At the ML-DFT-LDA level, the (0001) surface of Hf8Ta3Nb2N10 (space group R-3m) shows a surface energy of 2.66 J/m2.
According to ML-DFT (r2SCAN), a-Sb-Se-S-Ge (27 at.% Se, 14 at.% S and 11 at.% Ge, balance Sb) (remark: a learned potential made the glass) has a static dielectric constant of 27.8.
At the ML-DFT (r2SCAN) level, Y7LaSb7As (space group P-3) shows a predicted band gap of 0.00 eV.
According to ML-DFT (r2SCAN), copper antimony disulfide (space group P2_1/c) has a shear modulus of 21.5 GPa.
According to ML-DFT (r2SCAN), diamond(111) covered by CoGa3 has an interface energy of 3.30 J/m².
According to ML-r2SCAN+U on a learned potential's paths, Ba vacancy diffusion in TaCrBa2O6 (space group P6_3/mmc) (ion charge: 3, path: the easiest) has a migration barrier of 3.97 eV.
At the ML-r2SCAN and HSE06 level, KBa2AsO (space group Pnma) shows an electronic permittivity of 5.81.
According to ML-DFT (r2SCAN), Cu with Se in solid solution (850 K) has a free energy of segregation to grain boundaries of -0.78 eV.
At the ML-DFT (r2SCAN) level, ZrGaSc2BeN5 (space group Pm) shows a formation energy of -1.54 eV/atom.
At the ML-DFT (r2SCAN) level, a (100) slab of Co4In3Al3La6 (space group I-4m2) shows a work function of 3.22 eV.
At the ML-DFT-LDA level, Zr2Hf4LiNaN8 (space group P-1) shows a shear modulus of 151 GPa.
At the ML-DFT (r2SCAN) level, NiBa2B6O12 (space group P-1) (remark: without LO-TO splitting) shows a highest zone-center phonon frequency of 1548 cm-1.